Properties predicted by machine learning for materials that may not exist:

## InSnSe3 (space group R-3, no. 148)
ML-r2SCAN+rVV10 results
remark: without LO-TO splitting
highest zone-center phonon frequency: 238 cm-1

## ordered Ba0.8Ca0.2Se (space group R-3m, no. 166)
ML-r2SCAN+rVV10 results
remark: without LO-TO splitting
highest zone-center phonon frequency: 202 cm-1

## BiZrNbO6 (space group P2_1/c, no. 14)
ML-PBE0 results
remark: without LO-TO splitting
highest zone-center phonon frequency: 835 cm-1

## Rb4La3Mg12Ag2 (space group Pca2_1, no. 29)
ML-r2SCAN meta-GGA results
remark: without LO-TO splitting
highest zone-center phonon frequency: 272 cm-1

## Sr2TeF2 (space group I4/mmm)
ML-r2SCAN+rVV10 results
remark: without LO-TO splitting
highest zone-center phonon frequency: 289 cm-1

## Ca2Zn9Ga2Se4S10 (space group P3, no. 143)
ML-r2SCAN+rVV10 results
remark: without LO-TO splitting
highest zone-center phonon frequency: 374 cm-1

## Na4BeAs2 (space group R-3m)
ML-r2SCAN+rVV10 results
remark: without LO-TO splitting
highest zone-center phonon frequency: 756 cm-1

## K2Mo3Te4 (space group Pm-3m, no. 221)
ML-r2SCAN meta-GGA results
remark: without LO-TO splitting
highest zone-center phonon frequency: 263 cm-1

## GaNbO4 (space group I-4, no. 82)
ML-r2SCAN+rVV10 results
remark: without LO-TO splitting
highest zone-center phonon frequency: 964 cm-1

## ZnFeS2 (space group P-4m2, no. 115)
ML-r2SCAN+rVV10 results
remark: without LO-TO splitting
highest zone-center phonon frequency: 320 cm-1

## LiRhSi2O6 (space group C2/c, no. 15)
ML-r2SCAN meta-GGA results
remark: without LO-TO splitting
highest zone-center phonon frequency: 1064 cm-1

## Na2(OH)Cl (space group P2_1/m, no. 11)
ML-r2SCAN meta-GGA results
remark: without LO-TO splitting
highest zone-center phonon frequency: 3742 cm-1